Calculated results with some random noise added

approximate HSE06 run on 3C-SiC, vacant C site next to Al on the Si sublattice finished: transition level above valence band (+1/0) = 1.89 eV
approximate HSE06 run on α-quartz SiO2, P_Si-H_i pair (remark: the host may rearrange around P_Si–H_i(-2)) finished: ε(0/-2) above the valence band maximum = 7.48 eV
approximate HSE06 run on silicon, single Se atom replacing Si and substitutional Sn on the Si site on neighbouring sites finished: binding energy (attraction positive) for Se_Si(0) + Sn_Si(0) → Se_Si–Sn_Si(0) = 0.2 eV
approximate r2SCAN run on HfO2 in Pca21, Mg_i in charge state +2, polar orthorhombic finished: migration barrier (along [0 0 1]) = 1.96 eV